Compound; Space group; System; Method; Work function [eV]
Ga2Te15Mo7C15; I-4m2; (116) surface; ML-DFT-PBEsol; 4.53
Ti5C3As2; R-3m; (10-17) surface; ML-DFT (r2SCAN); 4.22